Machine-learning estimates, not calculations

Formula & Space group & System & Functional & Result \\
\hline
bulk hexagonal BN & - & N on the B site paired with interstitial F & ML-HSE06 & pair binding energy (N_B(+1) + F_i(-1) → N_B–F_i(0)) 2.94 eV \\
β-Ga2O3 & - & molybdenum on the gallium site next to molybdenum on the gallium site & estimated HSE06 & neutral-state association energy 0.19 eV \\
quartz-type GeO2 & - & F_O-Ti_Ge complex & ML-estimated HSE06 & neutral complex dissociation energy 0.34 eV \\
low quartz (SiO2) & - & one Cu atom in place of a host Si atom paired with one Be atom in an interstitial position at nearest-neighbour distance & ML-predicted HSE06 & neutral complex dissociation energy 9.01 eV \\
bixbyite In2O3 & Ia-3 & complex of boron replacing an indium atom and substitutional hafnium on the indium sublattice & surrogate HSE06 & binding energy (positive if they attract) (Fermi level at mid-gap) 0.18 eV \\
wurtzite AlN & - & C_i defect as a nearest neighbour of Sr at a site normally held by Al & ML-predicted HSE06 & binding energy for all-neutral constituents 2.5 eV \\
α-Al2O3 & R-3c & Ga on Al's site next to interstitial Co & estimated HSE06 & binding energy (positive if they attract) (between neutral defects) 0.57 eV \\
zinc-blende SiGe & F-43m & one O atom in an interstitial position and an extra F atom between lattice sites on neighbouring sites, an ordered alloy & ML-estimated HSE06 & binding energy, neutral complex from neutral partners 0.48 eV \\
polar orthorhombic HfO2 & - & S on the O sublattice adjacent to Br substituting for O & ML-estimated HSE06 & binding energy (positive if they attract) (Fermi level at the conduction band's bottom) 0.66 eV \\
bulk 2H-WSe2 & - & C on Se's site next to interstitial Mn & ML-estimated HSE06 & energy gain upon C_Se(-1) + Mn_i(+1) → C_Se–Mn_i(0) 2.08 eV \\
baddeleyite (ZrO2) & - & nearest-neighbor pair of a Ge atom occupying a Zr site and Ba in place of one Zr atom & ML-predicted HSE06 & fixed-charge binding energy (q = -2) 0.92 eV \\
wurtzite GaN & - & As in place of one N atom paired with P substituting for Ga & surrogate HSE06 & binding energy (positive if they attract) (As_N(0) + P_Ga(+2) → As_N–P_Ga(+2)) 0.47 eV \\
InGaZnO4 & P2/m & complex of Na at a Ga site and a vacant In site, an ordered alloy & estimated HSE06 & pair binding energy (Na_Ga(+1) + v_In(0) → Na_Ga–v_In(+1)) 1.83 eV \\
β-Si3N4 & - & magnesium atom occupying a silicon site beside a C_Si substitution & ML-estimated HSE06 & binding energy of the -1 complex 1.2 eV \\
zircon, ZrSiO4 & - & Sc on Si's site next to interstitial N & surrogate HSE06 & binding energy associated with Sc_Si(-1) + N_i(+1) → Sc_Si–N_i(0) 0.91 eV \\
zinc-blende GaAs & - & substitutional S on the As site next to Fe at a site normally held by Ga & surrogate HSE06 & fixed-charge binding energy (q = +1) 0.23 eV \\
4H-SiC & - & extra N atom between lattice sites directly beside K at an interstitial site & surrogate HSE06 & reaction energy gain for K_i(+1) + N_i(+1) → K_i–N_i(+2) 0.09 eV \\
Hf0.5Zr0.5O2 in hafnia's polar orthorhombic form, with Hf and Zr in alternate (001) planes & - & single Al atom replacing Hf with one Sr atom in place of a host Hf atom as its nearest neighbour & surrogate HSE06 & binding energy (positive if they attract) (Al_Hf(-1) + Sr_Hf(0) → Al_Hf–Sr_Hf(-1)) 1.43 eV \\
cubic Y2O3 & - & nearest-neighbor pair of a Ga_Y substitution and chlorine replacing an oxygen atom & ML-estimated HSE06 & binding energy (positive if they attract) (Fermi level at mid-gap) 1.22 eV \\
zinc-blende AlAs & - & first-neighbour pair formed by B substituting for Al and one Si atom in place of a host As atom & surrogate HSE06 & stabilization energy of the pair in B_Al(0) + Si_As(-1) → B_Al–Si_As(-1) 0.2 eV \\
wurtzite ZnO & - & calcium atom occupying a zinc site next to substitutional silicon on the zinc sublattice & ML-HSE06 & equilibrium binding energy at mid-gap 0.14 eV \\
HfSiO4 & I41/amd & nearest-neighbor pair of the O vacancy and substitutional Cd on the Si sublattice & ML-HSE06 & binding energy in the neutral charge state 7.17 eV \\
zinc-blende ZnS & - & Zn on the S sublattice paired with B substituting for Zn at nearest-neighbour distance & ML-HSE06 & binding energy (positive if they attract) (B_Zn(+1) + Zn_S(-1) → B_Zn–Zn_S(0)) 1.83 eV \\
litharge-type SnO & - & K occupying one Sn site and one Mn atom in place of a host Sn atom side by side & surrogate HSE06 & binding energy (positive if they attract) (K_Sn(-1) + Mn_Sn(+1) → K_Sn–Mn_Sn(0)) 0.51 eV \\